| Formula | Symmetry | Method | Universal anisotropy index A^U |
|---|---|---|---|
| Rh2Pt3Zn9ScY | P4/mmm, tetragonal | ML-r²SCAN | 0.9 |
| zirconium uranium silicide ZrUSi3 | Pnma, orthorhombic | ML-r²SCAN | 0.26 |
| intermetallic PdMg2 | I4/mcm, tetragonal | ML-r²SCAN | 0.8 |
| Si6TaRh2 | C2/m | ML-r²SCAN | 0.5 |